Task: estimate the ML-r2SCAN with HSE06 band edges result for an Y5Sn3 contact on silicon(110) (remark: this method failed a lab check).
Answer: electron barrier 0.33 eV